Formula, Method, Remark, Interfacial cleavage energy [J m⁻²]
Sb(0001) on PdSi(111) (MnP structure), ML-r²SCAN+rVV10, this method failed a lab check, 1.0
CuPd (110) on a TaSi2 (0001) substrate, ML-r²SCAN+rVV10, this method failed a lab check, 4.2
K(110) on La2SiO5(100) (X1 oxyorthosilicate structure), ML-r²SCAN+rVV10, this method failed a lab check, 0.5
Pt (111) on a ZnO (11−20) substrate, ML-r²SCAN+rVV10, this method failed a lab check, 1.5
Au (001) on a MgTiO3 (10−14) substrate, ML-r²SCAN+rVV10, this method failed a lab check, 0.7
Cd(0001) on C-ended Ti3AlC(001) (antiperovskite structure), ML-r²SCAN+rVV10, this method failed a lab check, 1.6
Sr(111) on Ga2O3(0001) (corundum structure), ML-r²SCAN+rVV10, this method failed a lab check, 2.1
CuAu (101) on a MgSiN2 (100) substrate, ML-r²SCAN+rVV10, this method failed a lab check, 1.7
La (111) on a SrF2 (110) substrate, ML-r²SCAN+rVV10, this method failed a lab check, 0.7
Mg (0001) on a Pt2Si (112) substrate, ML-r²SCAN+rVV10, this method failed a lab check, 2.7
TiN (001) on a baddeleyite-type HfO2 (001) substrate, ML-r²SCAN+rVV10, this method failed a lab check, 1.4
Ag (001) on a C-ended MoC (0001) substrate, ML-r²SCAN+rVV10, this method failed a lab check, 2.7
RuAl (110) on a Ti-ended Ti3SiC2 (0001) substrate, ML-r²SCAN+rVV10, this method failed a lab check, 5.0
Co (0001) on a S-ended Ti2SC (0001) substrate, ML-r²SCAN+rVV10, this method failed a lab check, 2.4
Sn (100) on a RhSi (001) substrate, ML-r²SCAN+rVV10, this method failed a lab check, 1.6
Ag (111) on a Cu2O (111) substrate, ML-r²SCAN+rVV10, this method failed a lab check, 1.6
Ni(111) on Na2O(110) (antifluorite structure), ML-r²SCAN+rVV10, this method failed a lab check, 1.2
Fe(110) on Y2Si2O7(111) (thortveitite structure), ML-r²SCAN+rVV10, this method failed a lab check, 1.3
RuAl (110) on a SrF2 (110) substrate, ML-r²SCAN+rVV10, this method failed a lab check, 0.5
Mo(110) on CaCO3(10−14) (calcite structure), ML-r²SCAN+rVV10, this method failed a lab check, 0.9
Ir(111) on Ga2O3(01−12) (corundum structure), ML-r²SCAN+rVV10, this method failed a lab check, 1.8
Ca(111) on NbN(110) (rock salt structure), ML-r²SCAN+rVV10, this method failed a lab check, 2.6
CuAu (101) on a TaN-ended ε-TaN-type TaN (11−21) substrate, ML-r²SCAN+rVV10, this method failed a lab check, 2.5
Sr(111) on TaB(111) (CrB structure), ML-r²SCAN+rVV10, this method failed a lab check, 2.0